The numbers that follow are not calculations or measurements: all are machine-learned estimates of what the specified method would give. Some random noise has been added.

If ML-HSE06 is used for MgO (Fm-3m) containing a single Cr interstitial and the Sc_i defect as nearest neighbours, the resulting binding energy (neutral pair relative to its separate neutral parts, positive if bound) is 4.3 eV.
Within the ML-HSE06 approximation, the pair stabilization energy (energy saved by combining two neutral defects into a neutral complex) for a single Co interstitial directly beside Co at a site normally held by Al in rhombohedral LaAlO3 takes the value 1.07 eV.
As for the Ir(111)/rock salt-type KCl(001) interface with S at a dose of 2.1e14 cm^-2 (remark: this method failed a lab check: a work of adhesion's change between two substrates), the work of adhesion (energy per area to part the interface into relaxed surfaces, leaving the impurity where the energy is lower) with ML-r2SCAN+rVV10 comes out at 0.3 J/m2.
The pair stabilization energy (energy saved by combining two neutral defects into a neutral complex) that ML-HSE06 assigns to a single Pt atom replacing Mg paired with an extra Ni atom between lattice sites at nearest-neighbour distance in rock-salt MgO is about 2.7 eV.
The value we adopt for the ML-r2SCAN solute segregation energy (energy with the dopant at its preferred interface site less that with it in the semiconductor) of one Cu atom in an interstitial position at the TiSi2/Ge(111) interface (remark: an idealized interface) is -1.1 eV.
Turning to calcium hexaboride-type LaB6(111) coated with Pb(001), with a sheet density of 7.4e14 Cl atoms per cm² at the boundary (remark: this method has passed no lab check, and failed one on pairs that react), the ML-r2SCAN+rVV10 relaxed interfacial work of separation amounts to 0.5 J/m2.
The interfacial work of separation (both surfaces relaxed, impurity retained by the one that binds it more strongly) obtained with ML-r2SCAN+rVV10 for the interface between CoAl(110) and TiSi2(111) (C54 structure) containing Al at an areal density of 6.7 nm^-2 (remark: this method has passed no lab check, and failed one on pairs that react) is about 3.0 J/m2.
For a monovacancy with two Sb substituted in its first shell in Si (remark: all defects neutral), the ML-HSE06 cumulative binding energy is 3.3 eV.
Entry for an extra Mn atom between lattice sites in the interfacial region of TaRh3/SiGe(001) (remark: an idealized interface): ML-r2SCAN bulk-to-interface segregation energy = -1.9 eV.
Within the ML-HSE06 approximation, the neutral complex binding energy for an extra Ni atom between lattice sites and one Cl atom in an interstitial position on neighbouring sites in bixbyite Sc2O3 takes the value 3.8 eV.
For B on a host lattice site at the plane of contact between EuSi2 and Ge(110) (remark: an idealized interface), the segregation energy (negative when the best interface site is more stable than a site inside the semiconductor) expected from ML-r2SCAN is -0.8 eV.
The ML-HSE06 prediction for the binding energy of the Zr_Al substitutional defect and the As-on-O substitution on neighbouring sites in α-Al2O3 (remark: all defects neutral) is about 4.7 eV.
Our ML-r2SCAN estimate of the relaxed work of separation (impurity left on the energetically preferred surface) for the Ag(111)/Mo5Si3(101) (W5Si3 structure) stack with B at an areal density of 9.6 nm^-2 between the layers (remark: not checked against measurements) is about 1.76 J/m2.
With ML-r2SCAN, the interfacial segregation energy (energy at the preferred interface site, taking the semiconductor interior as zero) for Se at a site normally held by Si at the boundary between Si(001) and a film of YGa2 (relaxed from COD 1523117) (remark: an idealized interface) is -3.1 eV.
[ML-HSE06] The capture energy (drop in energy on adding one neutral interstitial to the neutral cluster) for the Ga4V complex in Ge after capturing an interstitial Mo atom is 2.1 eV.
ML-HSE06 puts the pairing energy (isolated neutral defects minus neutral pair, positive if bound) for the Re-on-Ge substitution and one F atom in an interstitial position in adjacent positions in the germanium lattice at 1.3 eV.
Our ML-HSE06 estimate of the pair binding energy for a pair of adjacent defects in SiGe, ordered as zinc blende (the real alloy is random) comprising a single Zr atom replacing Si and the Cu interstitial (remark: all defects neutral) is 1.9 eV.
